rhombohedral LiNbO₂ (lithium niobite) [R3m], F dopant on an O site | ML-hybrid DFT (HSE06) (remark: further charges may be stable) | (+/0) thermodynamic transition level above the valence band edge: 1.3 eV
hexagonal As₂NiO₉Ra₃(0001) surface [P6₃/mmc], from the bulk band edges | ML-r2SCAN+U | E_vac − E_VBM: 4.8 eV
orthorhombic AgCs₂Se₄V [Fddd] | ML-DFT (r2SCAN) | ion-clamped dielectric constant (r²SCAN): 4.7
Y₃TaO₇(100) [C222₁] covered by lead selenide (100) [Fm3̄m] | ML-r2SCAN+rVV10 with HSE06 band edges | E_v(PbSe) - E_v(Y₃TaO₇): 2.6 eV
tetragonal IrTh₂Zn [P4/mmm] | ML-DFT-PBEsol | intrinsic resistivity at 300 K: 33 μΩ cm
monoclinic Co₂Pd₃Pt₄ [C2/m] | ML-DFT (r2SCAN) | modulus of elasticity in shear: 78 GPa
rhombohedral Al₂O₅Ta [R3̄m] | ML-DFT (r2SCAN) (remark: without LO-TO splitting) | highest phonon wavenumber at q = 0 (without LO–TO splitting): 852 cm-1
tetragonal As₂Ca₂GaNi₅P₃ [P4/m] | ML-DFT (r2SCAN) | formation energy: -0.7 eV per atom
Cu(001) on Zr-ended CaZrO3(010) (orthorhombic perovskite structure) | ML-r2SCAN+rVV10 with HSE06 band edges | Φ_Bn: 2.2 eV
orthorhombic InOSr₃ [Cmmm] | ML-r2SCAN+rVV10 | modulus of elasticity in shear: 26 GPa
hexagonal Hf₂N₂Te [P6₃/mmc] | ML-DFT (r2SCAN) (remark: without LO-TO splitting) | highest phonon wavenumber at q = 0 (without LO–TO splitting): 623 cm-1
hexagonal Au₂Ir₅Ni₂ [P6₃/mmc] | ML-DFT (r2SCAN) | predicted band-gap energy: 0.0 eV